Learned estimates of DFT results for possibly hypothetical materials (not simulated directly).

| compound | method | remark | gate electrode EWF [eV] |
|---|---|---|---|
| BiTa gate on a-HfSiO4 | ML-DFT-r2SCAN | a learned potential made the glass; this method failed a lab check | 4.39 |
| Ag3Ti on amorphous SiO2 | ML-DFT-r2SCAN | a learned potential made the glass; this method failed a lab check | 3.93 |
| crystalline Al3Ta on amorphous HfO2 with 4.5 O/nm² between them | ML-DFT-r2SCAN | a learned potential made the glass; this method failed a lab check | 3.66 |
| V3Nb gate on a-SiO2 | ML-DFT-r2SCAN | a learned potential made the glass; this method failed a lab check | 3.93 |